Surrogate-model predictions

At the estimated r2SCAN+rVV10 level, a Zn2SnO4 (101) [spinel (111)]/SiC (111)B [F-43m] junction shows a work of separation W_sep of 2.78 J/m².
At the estimated r2SCAN+rVV10 level, a SnO (001)/Cu2S (101) junction shows a work of separation W_sep of 0.64 J/m².
At the estimated r2SCAN+rVV10 level, a WN (10-10)/Hf2S (10-12) junction shows a work of separation W_sep of 3.85 J/m².
According to estimated r2SCAN+rVV10, Pm-3m Ni3Si(100) on Pnma Ru2Si(100) has a work of separation W_sep of 4.65 J/m².
At the estimated r2SCAN+rVV10 level, an Y2SiO5 (11-1)/CaMg2Bi2 (0001) junction shows a work of separation W_sep of 1.16 J/m².
According to estimated r2SCAN+rVV10, an Y2C3 (100)/Cu2ZnSnSe4 (100) junction (remark: this method failed a lab check: work of separation) has a work of separation W_sep of 2.1 J/m².
According to estimated r2SCAN+rVV10, a FeNi (101)/Ho2O2Se (0001) junction (remark: this method failed a lab check: work of separation) has a work of separation W_sep of 1.7 J/m².
At the estimated r2SCAN+rVV10 level, a Nb3B4 (001)/tetragonal GeO2 (110) junction (remark: this method failed a lab check: work of separation) shows a work of separation W_sep of 2.44 J/m².
According to estimated r2SCAN+rVV10, a ZrS3 (001)/In4Te3 (010) junction has a work of separation W_sep of 0.21 J/m².
At the estimated r2SCAN+rVV10 level, a TiB2 (10-11)/LiTl (110) junction shows a work of separation W_sep of 1.9 J/m².
According to estimated r2SCAN+rVV10, a NdS2 (100)/La2O2Se (01-11) junction has a work of separation W_sep of 1.12 J/m².
At the estimated r2SCAN+rVV10 level, a CoCr2O4 (110)/cubic CdS (110) junction shows a work of separation W_sep of 1.17 J/m².